# Output of a DFT surrogate for real and hypothetical materials (not simulated directly)

Ca3Ge4 (calcium germanide) (space group P63/m), Al on the Ge site; ML-HSE (remark: further charges may be stable); transition level above valence band (0/-1) 0.35 eV
Cu2CdGeS4 (space group Pmn21), Al on Ge's site; ML-r2SCAN with HSE06 band edges (remark: further charges may be stable); transition level above valence band (0/-1) 0.08 eV
Cs2GaAlTe4 (space group I-42m), Te vacancy; ML-DD-RSH-CAM (remark: further charges may be stable); transition level above valence band (0/-1) 2.37 eV
ZnBaAsF (space group P4/nmm), Li on the Zn site; ML-HSE (remark: further charges may be stable); transition level above valence band (0/-1) 0.04 eV
Y7AlO12 (space group P-1), N on O's site; ML-HSE (remark: further charges may be stable); transition level above valence band (0/-1) 2.21 eV
CuAlO2 (copper aluminum oxide) (space group P63/mmc), vacancy on the Cu sublattice; ML-r2SCAN with HSE06 band edges (remark: further charges may be stable); transition level above valence band (0/-1) 0.21 eV
YKP2S6 (space group P-1), S-on-Y antisite; ML-DD-RSH-CAM (remark: further charges may be stable); transition level above valence band (0/-1) 1.65 eV
orthorhombic CdP2, Si on the P site; ML-r2SCAN with HSE06 band edges (remark: further charges may be stable); transition level above valence band (0/-1) 0.67 eV